Si₂SnAl (space group P4/mmm), (103)-oriented surface by ML-r2SCAN → vacuum work function 4.4 eV
Hf₂Cu (space group I4/mmm), (116)-oriented surface by ML-r2SCAN → vacuum work function 3.7 eV